Task: estimate the ML-r²SCAN shifted to the HSE06 gap result for Sn₃(AsO₄)F₃ (No. 146).
Answer: zero-frequency electronic birefringence Δn(0) 0.016

Q: What does ML-r²SCAN+rVV10 give for Li₈ThTe₆ (No. 148)?
A: The effective mass of holes in the c direction is 0.8 m₀.

Q: What does ML-r2SCAN give for NbCr₃Ru₄ (No. 123)?
A: The single-crystal elastic constant C13 is 174 GPa.

Task: estimate the ML-r²SCAN+U result for Al₂NiHfO₆ (No. 146).
Answer: electron effective mass in the ab plane 17 m₀

Task: estimate the ML-r2SCAN result for Hf3Ta7C6 (Pm).
Answer: interband part of Im ε(ω) at a photon energy of 0.5 eV 41

Task: estimate the ML-r²SCAN+rVV10 result for Pt₂Si(101) (I4/mmm) grown on FePt(100) (P4/mmm).
Answer: minimum distance across the interface d_min 2.5 angstrom

Q: What does ML-r2SCAN give for HfScZn₃SiAu (No. 62) (remark: probably metallic, and in good metals electrons carry most of the heat)?
A: The κ_ph,min is 0.8 W m-1 K-1.

Q: What does ML-r2SCAN give for BaV₂O₆ (No. 20)?
A: The highest figure of merit for piezoelectric energy harvesting is 0.3 GPa.